Surrogate-model predictions

At the ML-r2SCAN+rVV10 level, tetragonal V3B2(201)/tetragonal CdSiAs2(110) (remark: this method failed a lab check: work of separation) shows a work per unit area to separate the interface into two free surfaces of 2.3 J/m^2.
At the ML-r2SCAN+rVV10 level, monoclinic As2Se3(010)/orthorhombic ThSe2(101) shows a work per unit area to separate the interface into two free surfaces of 0.3 J/m^2.
According to ML-r2SCAN+rVV10, orthorhombic YGe(001)/β-BiF3(010) (remark: this method failed a lab check: work of separation) has a work per unit area to separate the interface into two free surfaces of 1.7 J/m^2.
According to ML-r2SCAN+rVV10, orthorhombic Ta5B6(010)/fcc Cu(110) has a work per unit area to separate the interface into two free surfaces of 4.4 J/m^2.